Machine-learning estimates for materials that may not exist (not first-principles results)

When SrAl2SiN4 (space group Cmmm) is calculated with ML-HSEsol, the predicted min. direct gap is 4.1 eV.

We ran ML-r²SCAN+rVV10 on SnCaSr2Se4 (space group Cc, monoclinic) and found that its bulk modulus (K) is 46 GPa.

We ran ML-r2SCAN on Mg2In3Ag (space group Fmmm) and found that its ε1 at 633 nm is -29.

When Sr2BaGe (space group Cmcm, orthorhombic) is calculated with ML-r2SCAN, the ε1 at 633 nm is 3.

We ran ML-r2SCAN on Sb3Mo5 (space group P4/mmm, tetragonal) and found that its elastic modulus c66 is 71 GPa.

We ran ML-r²SCAN+rVV10 on Au3Y5C4 (space group P4/mbm, tetragonal) and found that its total magnetic moment per atom is 0.00 μB/atom.

We ran ML-r2SCAN on GaAgLa4 (space group P4/mcc, tetragonal) and found that its interband ε2 at 3 eV is 7.3.

We ran ML-r²SCAN shifted to the HSE06 gap on Mn5P3O12F (space group R-3m, rhombohedral) and found that its refractive index nc at 589 nm is 1.7.

We ran ML-r²SCAN+rVV10 on VP2S6 (space group P1, triclinic) and found that its vibrational free energy at 100 K is 49 meV atom⁻¹.

We ran ML-HSE06 on ordered Ba0.5Sr0.5P2PbO7 (space group Pnma, orthorhombic) and found that its birefringence is 0.02.

When Pd10Ag3Mn2Se20 (space group P1, triclinic) is calculated with ML-r²SCAN+rVV10, the ferromagnetic stabilization energy relative to the lowest competing magnetic order is -1 meV per magnetic atom.

We ran ML-r²SCAN with spin–orbit coupling on C16H13BrO2Se (space group P-1, triclinic) and found that its linear-in-k valence-band spin-splitting parameter is 0.000 eV Å.

When ordered Ba0.25Sr0.75Zn0.75Cd0.25O2 (space group C2/m, monoclinic) is calculated with ML-r²SCAN with spin–orbit coupling, the spin-orbit-induced spin splitting in the valence band is 0.0 meV.

When HgPHS3 (space group Pna2_1, orthorhombic) is calculated with ML-r²SCAN+rVV10 shifted to the HSE06 gap, the limiting efficiency of a 0.5-micrometre-thick solar cell based on the direct absorption spectrum is 3 %.

When Sc2VIr5B2 (space group P4/mbm) is calculated with ML-r2SCAN, the formation energy per atom including spin-orbit coupling is -0.8 eV per atom.

When Ga2Nb2Y (space group Fddd, orthorhombic) is calculated with ML-r2SCAN, the formation energy per atom including spin-orbit coupling is -0.4 eV per atom.